However they are worded, all statements below give machine-learned estimates of the named method's results, not calculations or measurements. Some random noise has been added.

In this work, the incremental binding energy (separate cluster and interstitial minus the combined complex, all neutral) for the Mg3V complex in Si after capturing an extra Cr atom between lattice sites at the ML-HSE06 level is about 2.0 eV.
For a complex of one vacancy and two Si on adjoining lattice sites in germanium (remark: all defects neutral), the cumulative binding energy at the ML-HSE06 level of theory is -0.1 eV.
For the binding energy (separated minus paired, all defects neutral) of the Mo_i defect directly beside a single S interstitial in Ge (Fd-3m), ML-HSE06 yields 1.1 eV.
Next is the complex formed when Na at an interstitial site joins the dopant-decorated vacancy MgV in Ge (Fd-3m), where ML-HSE06 puts the attachment energy (one extra neutral interstitial joining a neutral cluster, positive if bound) at about 1.73 eV.
As for Fe on the Si sublattice and S at an interstitial site side by side in SiGe, ordered as zinc blende (the real alloy is random) (remark: all defects neutral), the pair binding energy with ML-HSE06 comes out at about 1.1 eV.
ML-HSE06 binding energy (energy released when two neutral defects form a neutral pair) for SiGe (F-43m) with an extra vanadium atom between lattice sites sitting right next to one Zn atom in an interstitial position: about 1.05 eV.
The stepwise interstitial binding energy that ML-HSE06 assigns to an extra Ni atom between lattice sites attached to a vacancy with two C on neighbouring lattice sites in germanium (remark: all defects neutral) is 3.7 eV.
For the pair binding energy (neutral charge states, negative if unbound) for N occupying one Ge site immediately neighbouring one C atom in place of a host Si atom in SiGe, ordered as zinc blende (the real alloy is random), the ML-HSE06 value is 0.88 eV.
Property: binding energy (neutral pair relative to its separate neutral parts, positive if bound); system: a complex of the Mo-on-Ge substitution and Pt on the Ge sublattice at nearest-neighbour separation in Ge; ML-HSE06 value: about 0.5 eV.
